According to ML-r²SCAN+rVV10, a-Hf0.63Zn0.37O0.716N0.61 (remark: a learned potential made the glass) has a mass per unit volume of 8.81 g/cm3. According to ML-r²SCAN+rVV10, a-(ZnO)0.901(La2O3)0.099 (remark: a learned potential made the glass) has a mass per unit volume of 5.77 g/cm3. According to ML-r²SCAN+rVV10, a-(MgO)0.907(Al2O3)0.093 (remark: a learned potential made the glass) has a mass per unit volume of 2.96 g/cm3. At the ML-r²SCAN+rVV10 level, amorphous Hf64Ta28Zr8 oxide (remark: a learned potential made the glass) shows a mass per unit volume of 8.75 g/cm3. At the ML-r²SCAN+rVV10 level, amorphous Ta67Si17Bi16 oxide (remark: a learned potential made the glass) shows a mass per unit volume of 6.89 g/cm3. At the ML-r²SCAN+rVV10 level, amorphous Ge5Si68Se27 (remark: a learned potential made the glass) shows a mass per unit volume of 3.30 g/cm3. At the ML-r²SCAN+rVV10 level, a-(Ga2O3)0.85(Ta2O5)0.15 (remark: a learned potential made the glass) shows a mass per unit volume of 5.78 g/cm3. According to ML-r²SCAN+rVV10, a-(Al2O3)0.257(Lu2O3)0.171(ZrO2)0.314(TeO2)0.257 (remark: a learned potential made the glass) has a mass per unit volume of 5.75 g/cm3. According to ML-r²SCAN+rVV10, a-Sc0.51Hf0.49O0.698N0.698 (remark: a learned potential made the glass) has a mass per unit volume of 7.09 g/cm3. At the ML-r²SCAN+rVV10 level, amorphous Ge32Te43S25 (remark: a learned potential made the glass) shows a mass per unit volume of 4.57 g/cm3. At the ML-r²SCAN+rVV10 level, a-(TiO2)0.876(Bi2O3)0.124 (remark: a learned potential made the glass) shows a mass per unit volume of 5.29 g/cm3. According to ML-r²SCAN+rVV10, Pb73Tl17Sb10 amorphous alloy (remark: a learned potential made the glass) has a mass per unit volume of 8.05 g/cm3. According to ML-r²SCAN+rVV10, a-(Ta2O5)0.64(Sc2O3)0.36 (remark: a learned potential made the glass) has a mass per unit volume of 6.78 g/cm3. At the ML-r²SCAN+rVV10 level, amorphous Te89Ta11 oxide (remark: a learned potential made the glass) shows a mass per unit volume of 5.83 g/cm3. According to ML-r2SCAN, amorphous Fe51B44Ta5 (remark: a learned potential made the glass) has a mass per unit volume of 7.70 g/cm3. According to ML-r²SCAN+rVV10, a-(Ta2O5)0.493(GeO2)0.194(HfO2)0.164(TiO2)0.149 (remark: a learned potential made the glass) has a mass per unit volume of 6.99 g/cm3.